Surrogate-model predictions

- monoclinic HfO2 [P21/c], La on Hf's site next to Re on Hf's site: estimated HSE06 (remark: shallow levels aren't counted) -1/-2 charge-state transition energy above the VBM 5 eV
- monoclinic ZrO2 [P21/c], Fe on the Zr site paired with interstitial O: estimated HSE06 (remark: shallow levels aren't counted) transition level above valence band (+2/+1) 0.79 eV
- bixbyite Sc2O3, Cu at a site normally held by Sc with Mo on the Sc sublattice as its nearest neighbour: ML-HSE06 (remark: shallow levels aren't counted) ε(-2/-3) above the valence band maximum 5.41 eV
- germanium, Se on Ge's site next to Si on Ge's site: ML-HSE06 (remark: shallow levels aren't counted) ε(+1/0) referenced to the valence band edge 0.75 eV
- wurtzite GaN, C_Ga substitutional defect directly beside a single Li interstitial: ML-predicted HSE06 (remark: shallow levels aren't counted) (+1/0) level measured from the valence band maximum 2.9 eV
- α-quartz SiO2 [P3221], C substituting for O in the first coordination shell of the Si vacancy: ML-estimated HSE06 (remark: shallow levels aren't counted) -2/-3 ionization level above the VBM 6.82 eV
- wurtzite AlN [P63mc], vacancy on the Al sublattice as a nearest neighbour of As on the N sublattice: ML-predicted HSE06 (remark: shallow levels aren't counted) transition level above valence band (0/-1) 2.66 eV
- cubic diamond (C), single Zr atom replacing C in the first coordination shell of Si occupying one C site: estimated HSE06 (remark: shallow levels aren't counted) transition level above valence band (+1/0) 2.09 eV
- rutile TiO2, B in place of one Ti atom next to a Zr atom occupying a Ti site: ML-HSE06 (remark: shallow levels aren't counted) transition level above valence band (0/-1) 0.54 eV
- wurtzite ZnO, Ag_Zn-Zr_Zn pair: surrogate HSE06 (remark: shallow levels aren't counted) transition level for +2/+1 relative to the VBM 0.33 eV
- hexagonal La2O3, Y-on-La substitution directly beside one Fe atom in place of a host La atom: ML-estimated HSE06 (remark: shallow levels aren't counted) 0/-1 ionization level above the VBM 2.75 eV
- sapphire (Al2O3), single Se atom replacing O paired with C occupying one Al site at nearest-neighbour distance: ML-predicted HSE06 (remark: shallow levels aren't counted) ε(-3/-4) referenced to the valence band edge 7.32 eV
- β-Ga2O3, As atom occupying a Ga site paired with a Be_i interstitial: ML-HSE06 (remark: shallow levels aren't counted) E(+4/+2) − E_VBM 2.05 eV
- HfSiO4 [I41/amd], Cu_i interstitial beside Ag substituting for Hf: ML-HSE06 (remark: shallow levels aren't counted) thermodynamic +2/+1 level above the valence band 0.34 eV
- rhombohedral LaAlO3, As_La-C_O pair: surrogate HSE06 (remark: shallow levels aren't counted) +2/0 thermodynamic level (from VBM) 3.03 eV
- 4H-SiC, nearest-neighbour configuration of Pd occupying one C site and Ga occupying one Si site: ML-HSE06 (remark: shallow levels aren't counted) transition level above valence band (+3/+2) 0.15 eV
- bixbyite In2O3 [Ia-3], nearest-neighbour pair of I occupying one O site and substitutional Te on the O site: ML-predicted HSE06 (remark: shallow levels aren't counted) transition level for +5/+3 relative to the VBM 0.46 eV
- wurtzite BeO [P63mc], B on Be's site next to Ca on Be's site: ML-estimated HSE06 (remark: shallow levels aren't counted) -1/-3 thermodynamic level (from VBM) 8.2 eV
- cubic GaAs, Re_Ga-Ga_i complex: estimated HSE06 (remark: shallow levels aren't counted) ε(+2/+1) − E_V 0.51 eV
- InGaZnO4 [P2/m], indium vacancy beside a La_Zn substitution, an ordered alloy: estimated HSE06 (remark: shallow levels aren't counted) thermodynamic +1/-1 level above the valence band 1.16 eV
- rutile GeO2, gallium at an oxygen site next to a hafnium atom occupying a germanium site: surrogate HSE06 (remark: shallow levels aren't counted) transition level above valence band (0/-1) 2.84 eV
- zinc-blende GaP [F-43m], gallium replacing a phosphorus atom paired with yttrium replacing a gallium atom: ML-predicted HSE06 (remark: shallow levels aren't counted) (-1/-2) level measured from the valence band maximum 1.44 eV
- bulk 2H-WS2, complex of fluorine on the sulfur site and a Re_W substitution: ML-HSE06 (remark: shallow levels aren't counted) (0/-1) level measured from the valence band maximum 1.45 eV
- CuAu-I ordered InGaAs2 [P-4m2], Li_In substitution next to Zn in place of one Ga atom, an ordered alloy: ML-predicted HSE06 (remark: shallow levels aren't counted) transition level above valence band (-1/-2) 0.31 eV
- Si2N2O [Cmc21], Na_Si substitutional defect with Ta substituting for Si as its nearest neighbour: estimated HSE06 (remark: shallow levels aren't counted) E(-2/-3) − E_VBM 6.16 eV
- HfZrO4 [Pc], indium in place of one zirconium atom next to a vacant zirconium site, an ordered alloy: estimated HSE06 (remark: shallow levels aren't counted) -3/-5 level relative to the VBM 2.18 eV
- cuprite Cu2O, one H atom in an interstitial position and the Na-on-Cu substitution side by side: ML-HSE06 (remark: shallow levels aren't counted) location of ε(0/-1) above the valence band edge 1.5 eV
- c-Si, Pd_Si substitutional defect next to the Ni interstitial: estimated HSE06 (remark: shallow levels aren't counted) position of the +1/0 level above the VBM 0.27 eV
- bulk hexagonal BN, Sr_B-Sr_B complex: surrogate HSE06 (remark: shallow levels aren't counted) thermodynamic +1/0 level above the valence band 1.7 eV
- cubic ZnS, vacancy on the zinc sublattice next to vanadium at an interstitial site: estimated HSE06 (remark: shallow levels aren't counted) donor level (+/0) above E_v 0.43 eV
- 2H-MoS2 [P63/mmc], Hf on Mo's site next to P on S's site: surrogate HSE06 (remark: shallow levels aren't counted) 0/-1 thermodynamic level (from VBM) 0.24 eV
- zinc-blende InP [F-43m], Mn on In's site next to Mo on In's site: surrogate HSE06 (remark: shallow levels aren't counted) 0/-1 ionization level above the VBM 1.26 eV